Machine-learning estimates for materials that may not exist (not calculations)

When interstitial H (H$_\text{i}$) in Zn$_{2}$Ge$_{2}$SbP$_{3}$ (space group C2) is calculated with an ML model of the study of a defect (r2SCAN+rVV10, against HSE06's band edges) (remark: further charges may be stable), the mid-gap defect formation energy in the most favourable chemical-potential limit is 1.68 eV.
We ran ML-r2SCAN with HSE06 band edges on Mg on Cu's site in BaCu2O2 (space group I41/amd) (in the growth that favours it most) (remark: further charges may be stable) and found that its defect formation energy at mid-gap is 2.39 eV.
When a Pa dopant on a Cu site (Pa$_\text{Cu}$) in WSnCu$_{6}$S$_{8}$ (space group P-1) (Δμ at the growth limit of lowest defect ΔH$_{f}$) is calculated with ML-r2SCAN with HSE06 band edges (remark: further charges may be stable), the defect formation energy at mid-gap is 2.90 eV.
We ran ML-r2SCAN with HSE06 band edges on C on P's site in InAlP2 (space group I-42d) (in the growth that favours it most) (remark: further charges may be stable) and found that its defect formation energy at mid-gap is 1.75 eV.
We ran an ML model of the study of a defect (r2SCAN, against HSE06's band edges) on a P dopant on a S site (P$_\text{S}$) in InZn$_{3}$LiS$_{5}$ (space group P1) (remark: further charges may be stable) and found that its mid-gap defect formation energy in the most favourable chemical-potential limit is 1.04 eV.
We ran ML-r2SCAN with HSE06 band edges on interstitial H in Cu2HgSnS4 (space group I-42m) (in the growth that favours it most) (remark: further charges may be stable) and found that its defect formation energy at mid-gap is 1.14 eV.
When a N dopant on an O site (N$_\text{O}$) in SnBi$_{12}$O$_{20}$ (space group I23) (Δμ at the growth limit of lowest defect ΔH$_{f}$) is calculated with ML-r2SCAN with HSE06 band edges (remark: further charges may be stable), the defect formation energy at mid-gap is 2.86 eV.
We ran ML-r2SCAN with HSE06 band edges on interstitial H (H$_\text{i}$) in BiLiTe$_{2}$ (space group R-3m) (Δμ at the growth limit of lowest defect ΔH$_{f}$) (remark: further charges may be stable) and found that its defect formation energy at mid-gap is 1.69 eV.